Estimates for ideal, clean interfaces

* Zr (10-10) (P6_3/mmc) deposited on AuZn (110) (Pm-3m): surrogate r²SCAN+rVV10 work of separation W_sep 3.23 J/m^2